# Estimates from a network trained on simulations for known or invented materials (not first-principles results)

Within ML-DFT-r2SCAN, orthorhombic InO6TaTlW (space group Imma) is found to have a transverse elastic wave velocity vt of 3.0 km/s. Within ML-DFT-r2SCAN, Mn2Ni6P (space group Fm-3m) is found to have a 44 component of the elastic stiffness tensor in Voigt notation of 86 GPa.